Predictions of a model fitted to DFT:

When hexagonal Al3ZnO in P63/m, No. 176 is calculated with ML-r²SCAN, the product of bulk resistivity and mean free path (ρ0λ) along the optimal axis is 11.5 ×10⁻¹⁶ Ω m².

We ran ML-r²SCAN+rVV10 on an Ag (100)/NbFeSb (100) junction and found that its interface dipole potential step ΔV is 0.59 eV.